crystal & symmetry & case & theory & remark & result \\
\hline
C$_2$H$_6$ClCuN$_7$ & P2$_1$/c & neutral carbon-site vacancy, carbon chemical potential at its upper limit & ML-r2SCAN+rVV10 & - & ΔE$_f$ 0.38 eV \\
amorphous Sb25Sn6Se36Te33 & - & - & ML-r2SCAN with HSE06's shift & a learned potential made the glass; this method failed a lab check & estimated Tauc band gap 0.78 eV \\
Ra$_2$FePaO$_6$(110) & Fm-3m & - & ML-r2SCAN+U+rVV10 & - & ionization potential 5.37 eV \\
Zn$_2$GeSiN$_4$ & I-4 & nitrogen-site vacancy & ML-HSE06 & further charges may be stable & (+/0) charge transition level above the VBM 3.14 eV \\
Cu$_3$Au(111) in contact with Bi$_2$O$_3$(010) (bismite structure) & - & - & ML-r2SCAN+rVV10 with HSE06 band edges & - & n-type Schottky barrier 1.33 eV \\
Ti$_5$TaIr$_6$ & Immm & - & ML-r2SCAN & - & modulus of rigidity 106 GPa \\
Pb(111) in contact with KTaO$_3$(110) (cubic perovskite structure) & - & - & ML-r2SCAN+rVV10 & this method failed a lab check & work of separation 0.39 J m-2 \\
Y2Au2GeSi & P-6m2 & (0001) surface & ML-r2SCAN & - & E$_{vac}$ − E$_F$ 2.33 eV \\
amorphous Y0.6P0.4O1.9 on monolayer MoS2 & - & - & ML-r2SCAN with hybrid band edges & a learned potential made the glass; this method failed a lab check & electron injection barrier 3.41 eV \\
Ti$_2$Co$_2$PbTe(112) & P-4m2 & - & ML-RPBE & - & DFT (RPBE) adsorption energy for H* -0.96 eV \\
CuCrO$_4$ & C2/c & - & ML-r2SCAN+U+rVV10 & - & modulus of rigidity 22.2 GPa \\
NaCl-type InTe(110)/cubic InP(100) & - & - & ML-r2SCAN+rVV10 & this method failed a lab check & work of separation 0.99 J m-2 \\